{"compound": "MgCd2Se2S", "space_group": "Cmc21", "method": "ML-DFT (r2SCAN)", "effective mass of a hole (m*_h) [m_0]": 1.24}
{"compound": "NaAgNi2V2O8", "space_group": "P21/m", "method": "ML-r2SCAN+rVV10", "effective mass of a hole (m*_h) [m_0]": 6.1}